Task: estimate the ML-DFT-r2SCAN result for La4Gd2O9 (P21/c) (remark: without LO-TO splitting).
Answer: highest zone-center phonon frequency 604 cm-1

Task: estimate the ML-r2SCAN+rVV10 result for 72SnO<sub>2</sub>-28CaO glass (mol%) (remark: a learned potential made the glass).
Answer: density 5.7 g/cm³

Task: estimate the ML-DFT-r2SCAN result for the Pt<sub>4</sub>CaGe<sub>2</sub> (110) surface (P4<sub>2</sub>/mnm, no. 136).
Answer: adsorption energy of NH2 by r2SCAN -0.5 eV

Q: What does ML-DFT-r2SCAN give for MoGa<sub>40</sub>Tl<sub>16</sub>Ta<sub>7</sub>Y<sub>8</sub> (P3m1, no. 156)?
A: The formation energy is -0.2 eV/atom.